Cu6Ga3Pt3Ti4 (space group P4mm)
functional: ML-r²SCAN
room-temperature resistivity: 38.5 micro-ohm cm

Pt8GaAl2 (space group C2/m)
functional: ML-r²SCAN
room-temperature resistivity: 29.5 micro-ohm cm

Co2Si2Sr (space group I4/mmm)
functional: ML-r²SCAN
room-temperature resistivity: 14.6 micro-ohm cm

B8NbW3Zr (space group Amm2)
functional: ML-r²SCAN
room-temperature resistivity: 17.7 micro-ohm cm

Ba3O2Br (space group P-3m1)
functional: ML-r²SCAN
room-temperature resistivity: 70 micro-ohm cm

neptunium dihydride (space group I4/mmm)
functional: ML-r²SCAN
room-temperature resistivity: 32.3 micro-ohm cm

Co2Lu3NiRh3Si5 (space group Pm)
functional: ML-r²SCAN
room-temperature resistivity: 35.8 micro-ohm cm

B2CaRh2 (space group Fddd)
functional: ML-r²SCAN
room-temperature resistivity: 37.7 micro-ohm cm

Sn4Sb6O5 (space group P4/mmm)
functional: ML-r²SCAN
room-temperature resistivity: 51 micro-ohm cm

Ce3K3PuS8 (space group R-3m)
functional: ML-GGA-PBEsol
room-temperature resistivity: 122 micro-ohm cm

HfNi4Sc (space group F-43m)
functional: ML-GGA-PBEsol
room-temperature resistivity: 26.9 micro-ohm cm

Ga2In (space group P6/mmm)
functional: ML-r²SCAN
room-temperature resistivity: 10.3 micro-ohm cm

Ga2Pt3 (space group R32)
functional: ML-r²SCAN
room-temperature resistivity: 22.7 micro-ohm cm

AgH2Rh2 (space group P4mm)
functional: ML-GGA-PBEsol
room-temperature resistivity: 9.7 micro-ohm cm

HfW (space group Amm2)
functional: ML-PBEsol+SOC
room-temperature resistivity: 32.3 micro-ohm cm

Al3NiY (space group Pnma)
functional: ML-r²SCAN
room-temperature resistivity: 23.6 micro-ohm cm